# Learned estimates of DFT results (not first-principles results)

At the ML-r2SCAN level, Zr2IrZn intermetallic (space group No. 11) shows an Im ε_inter at ħω = 2 eV of 20.3.
At the ML-r2SCAN level, BaAg2Pd2 intermetallic (space group No. 129) shows an Im ε_inter at ħω = 2 eV of 14.7.
At the ML-r2SCAN level, Ta7Au6 intermetallic (space group No. 166) shows an Im ε_inter at ħω = 2 eV of 26.5.
According to ML-r2SCAN, the strontium palladium copper silicide Sr2Pd4CuSi3 (space group No. 115) has an Im ε_inter at ħω = 2 eV of 10.1.